Learned estimates of DFT results (not first-principles results).

We ran ML-r2SCAN with hybrid band edges on the gallium arsenide–a-Dy0.6Sm0.4O1.29N0.14 interface (remark: a learned potential made the glass; this method failed a lab check; 4f levels left out) and found that its conduction band offset (barrier for electrons) is 1.60 eV. When the silicon–a-Ta2Se5 interface is calculated with ML-r2SCAN with hybrid band edges (remark: a learned potential made the glass; this method failed a lab check), the conduction band offset (barrier for electrons) is 0.89 eV. When the gallium nitride–a-Sn0.7Pt0.3S2 interface is calculated with ML-r2SCAN with hybrid band edges (remark: a learned potential made the glass; this method failed a lab check), the conduction band offset (barrier for electrons) is 0.33 eV. When amorphous Y0.7Ga0.3O0.91N0.39 on monolayer WS2 is calculated with ML-r2SCAN with hybrid band edges (remark: a learned potential made the glass; this method failed a lab check), the conduction band offset (barrier for electrons) is 2.25 eV.